Estimated by a model fitted to DFT

* tetragonal Ga2Te5 (101) on monoclinic BiO2 (001): ML-r²SCAN+rVV10 interfacial work of separation 1.32 J/m2